Approximate values from a learned model for real and hypothetical materials (not calculations).

amorphous Nb87Hf13 oxide / ML-r2SCAN+rVV10 (remark: a learned potential made the glass) / ρ: 4.7 g cm⁻³